ML estimates for materials that may not exist:

## film of cubic LaPd3(111) on tetragonal MoSi2(001)
ML-r2SCAN+rVV10 results
remark: this method failed a lab check
work of separation: 3.10 J/m²

## film of orthorhombic Cu2ZnSiS4(010) on α-GaGeTe(0001)
ML-r2SCAN+rVV10 results
remark: this method failed a lab check
work of separation: 0.27 J/m²

## film of monoclinic HfSe3(001) on cubic CdF2(111)
ML-r2SCAN+rVV10 results
remark: this method failed a lab check
work of separation: 0.36 J/m²

## film of α-CaF2(110) on tetragonal Mn2Au(001)
ML-r2SCAN+rVV10 results
remark: this method failed a lab check
work of separation: 0.75 J/m²

## film of rhombohedral Pt3Te4(0001) on cubic RuSe2(100)
ML-r2SCAN+rVV10 results
remark: this method failed a lab check
work of separation: 0.72 J/m²

## film of cubic BaZrO3(100) on hexagonal SrCuAs(0001)
ML-r2SCAN+rVV10 results
remark: this method failed a lab check
work of separation: 1.18 J/m²

## Fd-3m C(100) on F-43m SiC(110)
ML-r2SCAN+rVV10 results
remark: this method failed a lab check
work of separation: 4.82 J/m²

## film of face-centered cubic Pt(110) on cubic C(111), fit 3
ML-r2SCAN+rVV10 results
remark: this method failed a lab check
work of separation: 4.97 J/m²

## film of cubic Nb3Al2C(110) on hexagonal BN(0001)
ML-r2SCAN+rVV10 results
remark: this method failed a lab check
work of separation: 0.46 J/m²

## Pnma Ni2Si(001) on P4/nmm ZrS(001)
ML-r2SCAN+rVV10 results
remark: this method failed a lab check
work of separation: 1.78 J/m²

## film of cubic AgCl(100) on cubic InAs(110), fit 2
ML-r2SCAN+rVV10 results
remark: this method failed a lab check
work of separation: 0.65 J/m²

## film of tetragonal Sn(101) on cubic BaS(100)
ML-r2SCAN+rVV10 results
remark: this method failed a lab check
work of separation: 0.54 J/m²

## film of cubic Yb(110) on monoclinic CuNbO3(021)
ML-r2SCAN+rVV10 results
remark: this method failed a lab check
work of separation: 3.58 J/m²

## P-62m Pd2Ge(10-10) on Pnma Ba3SnO(010)
ML-r2SCAN+rVV10 results
remark: this method failed a lab check
work of separation: 1.43 J/m²

## film of monoclinic SrNb2O6(010) on hexagonal MoTe2(0001), fit 2
ML-r2SCAN+rVV10 results
remark: this method failed a lab check
work of separation: 0.36 J/m²

## film of trigonal Te(10-10) on hexagonal CaAgAs(10-10)
ML-r2SCAN+rVV10 results
remark: this method failed a lab check
work of separation: 1.03 J/m²

## film of trigonal SiTe2(0001) on TiO2(101) [I41/amd]
ML-r2SCAN+rVV10 results
remark: this method failed a lab check
work of separation: 0.27 J/m²

## film of hexagonal LaZn5(11-21) on monoclinic NbSb2(001)
ML-r2SCAN+rVV10 results
remark: this method failed a lab check
work of separation: 2.54 J/m²

## film of half-Heusler LiAlSi(110) on rhombohedral Sr2NI(0001)
ML-r2SCAN+rVV10 results
remark: this method failed a lab check
work of separation: 0.28 J/m²

## film of tetragonal CoPt(100) on rhombohedral KLaO2(10-14)
ML-r2SCAN+rVV10 results
remark: this method failed a lab check
work of separation: 1.44 J/m²

## film of AlB2-type ThNi2(0001) on cubic BaO(100), fit 2
ML-r2SCAN+rVV10 results
remark: this method failed a lab check
work of separation: 1.34 J/m²

## film of orthorhombic RuSb2(110) on tetragonal InGaP2(100) [zincblende (110)]
ML-r2SCAN+rVV10 results
remark: this method failed a lab check
work of separation: 0.99 J/m²

## film of SiC(110) [F-43m] on NaCl-type NaI(100)
ML-r2SCAN+rVV10 results
remark: this method failed a lab check
work of separation: 0.48 J/m²

## Pm-3m MgAu(110) on R-3c Ga2O3(0001)
ML-r2SCAN+rVV10 results
remark: this method failed a lab check
work of separation: 1.86 J/m²